Neural-network predictions for real and hypothetical materials (not calculations)

At the ML-HSE06 on a learned potential's paths level, P diffusion via vacancies in PRhSe (Pca2₁) (ion charge: 1, path: the easiest) shows a migration barrier of 2.19 eV.

According to ML-HSE06 on a learned potential's paths, Si migration by the vacancy mechanism in CdSiSe2S (C2221) (charge: 2, path: the easiest) has a migration barrier of 1.17 eV.

According to ML-r2SCAN on a learned potential's paths, N diffusing interstitially in N₃Sc₂Zr₂ (C2/m) (path: the easiest) has a migration barrier of 1.65 eV.

At the ML-r2SCAN on a learned potential's paths level, Ge diffusing interstitially in GeSe (P6₃/mmc) (path: the easiest) shows a migration barrier of 0.31 eV.

At the ML-r2SCAN on a learned potential's paths level, O migration by the vacancy mechanism in Rb2O2Te (I4/mmm) (charge: -2, path: the easiest) shows a migration barrier of 0.58 eV.

According to ML-HSE06 on a learned potential's paths, S diffusion via vacancies in InS (Pnnm) (ion charge: -2, path: the easiest) has a migration barrier of 0.72 eV.

According to ML-r2SCAN+rVV10 on a learned potential's paths, La diffusion via vacancies in AsLa₄Sb₃ (P4̄3m) (ion charge: 3, path: the easiest) has a migration barrier of 1.66 eV.

At the ML-r2SCAN+rVV10 on a learned potential's paths level, B diffusing interstitially in BS₃Sb (Pnma) (ion charge: 3, path: the easiest) shows a migration barrier of 0.62 eV.

According to ML-r2SCAN on a learned potential's paths, Ca diffusion via vacancies in Ca₄O₂₀SnTi₇ (Pm) (ion charge: 2, path: the easiest) has a migration barrier of 2.19 eV.

At the ML-r2SCAN on a learned potential's paths level, B diffusing interstitially in B₇MnSr₃ (Cmcm) (path: the easiest) shows a migration barrier of 0.86 eV.

According to ML-r2SCAN on a learned potential's paths, Zn diffusion via vacancies in CdMg₂Se₅Zn₂ (Imm2) (ion charge: 1, path: the easiest) has a migration barrier of 1.04 eV.

According to ML-r2SCAN+rVV10 on a learned potential's paths, Se diffusing interstitially in CaSe (Fm3̄m) (path: the easiest) has a migration barrier of 0.18 eV.

According to ML-r2SCAN on a learned potential's paths, Y diffusing interstitially in wakefieldite (O₄VY) (ion charge: 3, path: the easiest) has a migration barrier of 0.87 eV.

According to ML-HSE06 on a learned potential's paths, Ag diffusion via vacancies in AgHgITe (Pmma) (ion charge: 1, path: the easiest) has a migration barrier of 0.30 eV.

According to ML-r2SCAN on a learned potential's paths, Tc diffusing interstitially in As₄H₄N₅Tc₅ (C2/m) (path: the easiest) has a migration barrier of 1.33 eV.

At the ML-r2SCAN on a learned potential's paths level, Cu migration by the vacancy mechanism in La6CuAg (I4/mmm) (path: the easiest) shows a migration barrier of 1.00 eV.

According to ML-r2SCAN on a learned potential's paths, Ca migration by the vacancy mechanism in CaTiO3 (Pm-3m) (charge: 2, path: the easiest) has a migration barrier of 2.67 eV.

At the ML-HSE06 on a learned potential's paths level, Br migration by the vacancy mechanism in La3Si2O8Br (C2/c) (charge: -1, path: the easiest) shows a migration barrier of 1.12 eV.

At the ML-r2SCAN on a learned potential's paths level, Cs migration by the interstitial mechanism in CsNa5Sb2 (Immm) (path: the easiest) shows a migration barrier of 0.20 eV.

According to ML-HSE06 on a learned potential's paths, Al diffusion via vacancies in chalcopyrite AlGaP₂ (ion charge: 3, path: the easiest) has a migration barrier of 1.85 eV.

According to ML-HSE06 on a learned potential's paths, B diffusion via vacancies in BMnO₅Y (Pmmn) (ion charge: 2, path: the easiest) has a migration barrier of 2.27 eV.

According to ML-r2SCAN on a learned potential's paths, Cr migration by the interstitial mechanism in Cr3Cu2BS7 (P1) (charge: 1, path: the easiest) has a migration barrier of 1.16 eV.

According to ML-HSE06 on a learned potential's paths, Hg migration by the interstitial mechanism in Ba2HgSb2 (Ibam) (charge: 2, path: the easiest) has a migration barrier of 0.63 eV.

According to ML-HSE06 on a learned potential's paths, Be diffusion via vacancies in BeP₂ (P4₃2₁2) (ion charge: 2, path: the easiest) has a migration barrier of 2.03 eV.

At the ML-r2SCAN on a learned potential's paths level, La migration by the interstitial mechanism in LaYGe (I4/mmm) (path: the easiest) shows a migration barrier of 0.44 eV.

At the ML-r2SCAN on a learned potential's paths level, Si diffusion via vacancies in CrGaO₅Si (Pnma) (ion charge: 3, path: the easiest) shows a migration barrier of 2.76 eV.

At the ML-r2SCAN on a learned potential's paths level, Rh diffusion via vacancies in CeRh (Fm3̄m) (path: the easiest) shows a migration barrier of 0.96 eV.

According to ML-r2SCAN on a learned potential's paths, Zn diffusing interstitially in Ba₃Ni₃Zn (Cmcm) (path: the easiest) has a migration barrier of 0.51 eV.

At the ML-r2SCAN on a learned potential's paths level, Mg migration by the vacancy mechanism in MgBaO2 (Pmc21) (charge: 2, path: the easiest) shows a migration barrier of 1.93 eV.

At the ML-HSE06 on a learned potential's paths level, P diffusion via vacancies in CuIP₄Se₄ (I4/mcm) (ion charge: 1, path: the easiest) shows a migration barrier of 0.87 eV.

According to ML-r2SCAN+U on a learned potential's paths, Ca diffusion via vacancies in CaFeNi₂O₁₂P₃ (Imma) (ion charge: 2, path: the easiest) has a migration barrier of 0.88 eV.

According to ML-r2SCAN on a learned potential's paths, Ag diffusion via vacancies in Ag₂Se₃Si (Cmc2₁) (ion charge: 1, path: the easiest) has a migration barrier of 0.22 eV.